Formula & Space group & Functional & Optical birefringence at 589 nm \\
\hline
Cd$_2$CaTl$_3$F$_9$ & P-3m1 & ML-r²SCAN shifted to the HSE06 gap & 0.0019 \\
HoGeO$_2$N & C2/c & ML-r²SCAN shifted to the HSE06 gap & 0.084 \\
Li2In2W3TeO16 & P2 & ML-r²SCAN shifted to the HSE06 gap & 0.094 \\
Ir$_3$Ga$_2$Pu$_3$La$_6$O$_{21}$ & Pbam & ML-r²SCAN shifted to the HSE06 gap & 0.33 \\
Hg$_2$PbCaF$_8$ & I-4m2 & ML-r²SCAN shifted to the HSE06 gap & 0.0055 \\
TaTl$_3$Te$_2$Se$_2$ & Fmm2 & ML-r²SCAN+rVV10 shifted to the HSE06 gap & 0.104 \\
C$_2$H$_6$SrN$_4$O$_5$ & P2$_1$/c & ML-r²SCAN+rVV10 shifted to the HSE06 gap & 0.217 \\
CdNa$_2$GeS$_4$ & Pmn2$_1$ & an ML model of an independent-particle absorption spectrum (r²SCAN+rVV10, shifted to HSE06's gap) & 0.071 \\
Mg$_2$NaAs$_3$O$_{10}$ & Pbcn & ML-r²SCAN shifted to the HSE06 gap & 0.0225 \\
Mn$_4$F$_7$ & P-4c2 & ML-r²SCAN shifted to the HSE06 gap & 0.0080 \\
AlGaS$_3$ & Cc & ML-r²SCAN shifted to the HSE06 gap & 0.042 \\
Re$_3$Rb$_2$S$_6$ & C2/c & ML-r²SCAN shifted to the HSE06 gap & 0.152 \\